{"formula": "Cu-In compound CuIn", "sg": "P4/mmm", "case": "(101) facet", "xc": "ML-r2SCAN", "surface energy [J/m²]": 0.58}